About these data: all values are estimated by a machine-learned model of the named method and are neither calculated nor measured. Some random noise has been added.

Checked the ML-r2SCAN best-site segregation energy for Hf2Ga3 on Si(110) with P on the Si sublattice at the interface (remark: an idealized interface) and got -1.9 eV.
Note that the ML-r2SCAN segregation energy (energy change on moving the dopant from inside the semiconductor to its most stable interface site) for a single Ge atom replacing Si at the junction of alpha-FeSi2 and Si(001) (remark: an idealized interface) is 0.0 eV.
If you need the dopant segregation energy for a single Bi atom replacing Ge at the interface that Ge(001) forms with Sb (remark: an idealized interface), ML-r2SCAN gives -1.6 eV.
For interstitial Pt at the interface between amorphous Zn0.7Zr0.3O1.3 and Si(001) (remark: an idealized interface; a learned potential made the glass), ML-r2SCAN gives the interfacial segregation energy as about -0.25 eV.
ML-r2SCAN predicts the segregation energy (negative when the best interface site is more stable than a site inside the semiconductor) for an interstitial Pt atom at the interface of Hf4CuSi4 on Si(001) (remark: an idealized interface) to be -2.68 eV.
Using ML-r2SCAN, we find that the bulk-to-interface segregation energy for a single Fe interstitial at an interface site in the amorphous SiO1.22N0.52/SiGe(001) stack (remark: an idealized interface; a learned potential made the glass) is -0.90 eV.
According to ML-r2SCAN, the interfacial segregation energy for one Hf atom in an interstitial position at the Si(110) face beneath a layer of IrSi (remark: an idealized interface) equals -2.6 eV.
We consider a single Ge atom replacing Si where amorphous La0.8Si0.2O1.6 meets Si(001) (remark: an idealized interface; a learned potential made the glass), for which the ML-r2SCAN interfacial segregation energy (energy at the preferred interface site, taking the semiconductor interior as zero) is -0.1 eV.
If you need the segregation energy (energy change on moving the dopant from inside the semiconductor to its most stable interface site) for interstitial vanadium at the interface between LaGe and Si(111) (remark: an idealized interface), ML-r2SCAN gives about -1.51 eV.
The interfacial segregation energy (energy at the preferred interface site, taking the semiconductor interior as zero) obtained with ML-r2SCAN for an interstitial N atom at the interface between PtGe and Si(001) (remark: an idealized interface) is -2.25 eV.
For C occupying one Si site sitting between the Ta5Si3 film and the Si(111) surface (remark: an idealized interface), we find the ML-r2SCAN dopant segregation energy (best interface site relative to the semiconductor interior, negative if the interface is preferred) to be about -0.4 eV.
ML-r2SCAN best-site segregation energy (interface minus semiconductor interior) for Zn at an interstitial site where Li meets Si(001) (remark: an idealized interface): about -2.0 eV.
In ML-r2SCAN, the dopant segregation energy (positive if the dopant prefers the semiconductor interior to every interface site) associated with an interface between Sr (fcc) and Ge(001) containing the Fe_i defect (remark: an idealized interface) is -2.0 eV.
Within ML-r2SCAN, the segregation energy per atom (most stable interface position minus a position inside the semiconductor) for Au at an interstitial site placed at the Ag-on-Ge(110) interface (remark: an idealized interface) comes to about -1.8 eV.
The ML-r2SCAN data give the best-site segregation energy (interface minus semiconductor interior) for interstitial H located at the Si(001)/YGa2 boundary (remark: an idealized interface) as -0.92 eV.
Going by ML-r2SCAN, the best-site segregation energy for the Te_Si substitutional defect sitting between the Pd (fcc) film and the Si(110) surface (remark: an idealized interface) should be -2.08 eV.
